Values estimated by a neural network for materials that may not exist (not calculations).

Formula	Method	Remark	Result
Fd-3m Gd2Sn2O7(110) on F-43m GaSb(110)	ML-r2SCAN+rVV10 with HSE06 band edges	4f levels left out	conduction band offset of Gd₂Sn₂O₇ with respect to GaSb 0.80 eV
Fm-3m HfO2(111) on P63/m Ca5P3O12F(11-20)	ML-r2SCAN+rVV10 with HSE06 band edges	-	conduction band offset of HfO₂ with respect to Ca₅P₃O₁₂F -1.51 eV
film of ZnGeAs₂(110) on ZnSiAs₂(110), fit 2	ML-r2SCAN+rVV10 with HSE06 band edges	-	conduction band offset of ZnGeAs₂ with respect to ZnSiAs₂ -0.49 eV
film of Bi₂Ti₄O₁₁(100) on RbPrSe₂(10-11), fit 2	ML-r2SCAN+rVV10 with HSE06 band edges	4f levels left out	conduction band offset of Bi₂Ti₄O₁₁ with respect to RbPrSe₂ -0.67 eV
film of cubic ZnS(110) on KO(111)	ML-r2SCAN+rVV10 with HSE06 band edges	-	conduction band offset of ZnS with respect to KO -3.23 eV
film of ZnGeN₂(100) on CaAgP(10-10)	ML-r2SCAN+rVV10 with HSE06 band edges	-	conduction band offset of ZnGeN₂ with respect to CaAgP 1.06 eV
Fd-3m Ge(100) on P21/c Ba2TiO4(001)	ML-r2SCAN+rVV10 with HSE06 band edges	-	conduction band offset of Ge with respect to Ba₂TiO₄ -1.75 eV
F-43m InP(100) on P4/nmm LaOF(001)	ML-r2SCAN+rVV10 with HSE06 band edges	-	conduction band offset of InP with respect to LaOF -2.62 eV